These calculated values have been blurred a little, so none is exact.

Approximate HSE06 hybrid DFT | carbon replacing silicon next to carbon replacing silicon (C_Si–C_Si) in alpha-quartz SiO₂ (remark: the host may rearrange around C_Si–C_Si(-1); the host may rearrange around C_Si–C_Si(-2); some electrons of C_Si–C_Si(-2) may be the host's own) | (−/2−) thermodynamic transition level below the conduction band edge | about 0.82 eV
For HfSi2 on SiGe(001), approximate r2SCAN with HSE06 band edges gives the E_F − E_v at the interface as 0.46 eV.
According to approximate r2SCAN+rVV10 with HSE06 band edges, the VBM of the bottom layer relative to the top layer for SiH on SnSe2 (remark: unreliable, as it has next to no gap; this method failed a lab check: barrier for holes) equals about -0.81 eV.
Within the approximate HSE06 hybrid DFT approximation, the (2−/3−) thermodynamic transition level below the conduction band edge for lithium replacing beryllium next to a beryllium vacancy defect (Li_Be–v_Be) in wurtzite BeO (P6₃mc, no. 186) (remark: Li_Be–v_Be can rearrange into a lower defect) takes the value about 6.48 eV.
Estimated VBM of the film relative to the substrate for the SiO₂ (001) (P4₁2₁2)/YAlO₃ (100) interface (approximate r2SCAN+rVV10 with HSE06 band edges): -1.06 eV.
Note on calcium replacing zirconium next to nitrogen replacing oxygen (Ca_Zr–N_O) in baddeleyite (ZrO₂): complex binding energy for (Ca_Zr-N_O) (q = +2) formed from Ca_Zr (q = -2) + N_O (q = +4) (positive = bound) with approximate HSE06 hybrid DFT is 2.46 eV.
With approximate r2SCAN meta-GGA, the lowest total energy found for defects 4.41 Å apart minus that of the nearest pair in the 0 charge state for gallium replacing germanium next to antimony replacing germanium (Ga_Ge–Sb_Ge) in rutile GeO₂ is 0.18 eV.
For migration of the ruthenium interstitial in rhombohedral YOF (doubly positive) (remark: r2SCAN's barrier changed by +0.42 eV from the smaller supercell to the larger, so it may not be converged in the cell's size; In r2SCAN the search met a form with two or more host atoms on other elements' sites, 3.0 eV under the path's top; If the spin changes on the way, to 2 unpaired electrons, the barrier in r2SCAN could be as low as 4.18 eV; If the spin changes on the way, to 2 unpaired electrons, the barrier in HSE06 could be as low as 4.18 eV), approximate r2SCAN meta-GGA gives the three-dimensional diffusion barrier (upper limit) as about 5.6 eV.
The approximate HSE06 hybrid DFT result for the interface segregation energy E_seg with respect to bulk Si of the Si₀.₇₅Ge₀.₂₅/Si(001) heterostructure with an interfacial Ge or Si atom replaced by Al (sheet concentration of 1.69×10¹⁴ atoms/cm²) (remark: the alloy is an ordered stand-in) is -0.15 eV.
For scandium replacing zirconium next to a fluorine interstitial defect (Sc_Zr–Fᵢ) in monoclinic ZrO₂ (P2₁/c, no. 14) (remark: Sc_Zr–F_i(0) can rearrange into a lower defect; the host may rearrange around Sc_Zr–F_i(0); Sc_Zr–F_i can rearrange into a lower defect), approximate PBE0 gives the metastable (0/−) thermodynamic transition level above the valence band edge as about 2.06 eV.
Approximate r2SCAN meta-GGA puts the vacancy formation energy for diffusion of tantalum-site aluminum via tantalum vacancies in bcc Ta at about 3.38 eV.
For the migration energy (E_m) parallel to [0 0 1] for migration of the zinc interstitial in rutile SnO₂ (doubly positive) (remark: The lowest form's or the saddle's largest moves, in the smaller cell and then in HSE06, add up to over 0.8 Å, so HSE06's value is less sure), the approximate HSE06 hybrid DFT value is about 0.46 eV.
